Estimates, from a fitted model

The ML-estimated bulk modulus of Cs3Br2F9 is generally given as 19 gigapascals.